Machine-learning estimates, not calculations

alpha-Al2O3 (R-3c), 1NN complex of the V_Al defect with a single O interstitial by ML-predicted HSE06 -> energy released by the reaction v_Al(0) + O_i(+1) → v_Al–O_i(+1) 2.59 eV